crystal, space group, case, theory, remark, result
CuCd3O4, Cmmm, -, ML-r2SCAN and HSE06, -, static permittivity 16.3
V2MoO8, Pmn21, -, ML-HSE06 hybrid DFT, -, electronic permittivity 5.05
MgRuSe4, Pna21, -, ML-r2SCAN and HSE06, -, static permittivity 15.5
Zr4SnB2N2, Cmm2, -, ML-r2SCAN meta-GGA, -, shear modulus 115 GPa
non-crystalline Zn0.44Sn0.41Si0.15O1.56, -, -, ML-r2SCAN+rVV10, a learned potential made the glass, density 5.59 g/cm³
Pd (001)/MgWO4 (−111) (wolframite type), -, -, ML-r2SCAN+rVV10 with HSE06 band edges, -, electron barrier 1.28 eV
Pt5Au2Cd2As(010) surface, Cmmm, -, ML-r2SCAN meta-GGA, -, work function 5.01 eV
Co3Te4 (2L), -, -, ML-r2SCAN+rVV10, this method failed a lab check, work of separation 0.558 J/m²
ordered Rb0.5Na1.5ZrF6(120) surface, P21, -, ML-r2SCAN meta-GGA, -, ionization energy 8.46 eV
NH4RbSO4, Pnma, -, ML-HSE06 hybrid DFT, -, estimated band gap 7.03 eV
I-4 ZnAl2Te4 (100)/F-43m InP (110) interface, -, -, ML-r2SCAN+rVV10 with HSE06 band edges, -, valence offset (film less substrate) -0.30 eV
Mo3W on amorphous SiO2, -, -, ML-r2SCAN meta-GGA, a learned potential made the glass, unrelaxed work of separation 1.83 J/m²
ordered Ga0.2Al0.8Sb, Cmc21, at 300 kelvin, ML-r2SCAN+rVV10, -, isotopically pure lattice thermal conductivity 33 W/(m K)
Pt, -, isolated Sb solute atom, ML-r2SCAN meta-GGA, -, heat of solution from its element -0.57 eV
SrMg5Bi4, P-3m1, -, ML-r2SCAN+rVV10, -, estimated band gap 0.47 eV
Ti3N(SbN4)3, P21/m, -, ML-r2SCAN+U, -, hole mass 1.30 m_e
amorphous Al60Hf23Y17 oxide, -, -, ML-r2SCAN meta-GGA, a learned potential made the glass, static dielectric constant 12.8
R-3 CaPdF6 (01-12) covered by Fm-3m Al (111), -, -, ML-r2SCAN+rVV10 with HSE06 band edges, this method failed a lab check, electron barrier 1.05 eV
Bi12GeO20, I23, B on Ge's site, ML-r2SCAN with HSE06 band edges, further charges may be stable, transition level above valence band (0/-1) 0.62 eV
Cs5Te(001) surface, Pmmn, -, ML-r2SCAN meta-GGA, -, surface energy 0.07 J/m2
Ca2Ir4Ge3Sb, P-4m2, -, ML-r2SCAN meta-GGA, -, bulk modulus 143 GPa
non-crystalline Ti0.51Zr0.23K0.14Nb0.12O1.85, -, -, ML-r2SCAN with HSE06's shift, a learned potential made the glass; this method failed a lab check, estimated Tauc gap 4.23 eV
non-crystalline Sr0.52Si0.39Al0.09O1.43, -, -, an ML model of a learned potential, -, density 3.65 g/cm³
SrLa2C6, P21, "La and Sr on each other's sites, charge: 0", ML-r2SCAN meta-GGA, -, energy to exchange two nearby atoms -0.09 eV
PbScAlS4, C2/m, -, ML-DD-r2SCANH with spin-orbit coupling, -, estimated band gap 2.67 eV
ZrW2Sn9, R-3m, -, ML-r2SCAN meta-GGA, -, energy of formation 0.13 eV/atom
single-layer WS2/Ni (100), -, -, ML-r2SCAN+rVV10 with HSE06 band edges, this method failed a lab check, electron barrier 0.86 eV
Zr2InBiMoO10, P21, -, ML-r2SCAN+rVV10, -, estimated band gap 2.27 eV
TiW2Fe(211) surface, Fm-3m, -, ML-DFT (PBEsol), -, work function 4.09 eV
"I4/m Ti4O5(101) on P63/mmc Os(10-10), fit 2", -, -, ML-r2SCAN+rVV10, this method failed a lab check, work of separation 4.97 J/m²
Cd3Si gate electrode on SiO2, -, -, ML-r2SCAN meta-GGA, a learned potential made the glass; this method failed a lab check, effective work function 3.93 eV
CaTcCl6, C2/m, -, ML-r2SCAN+rVV10, -, energy of formation -1.67 eV/atom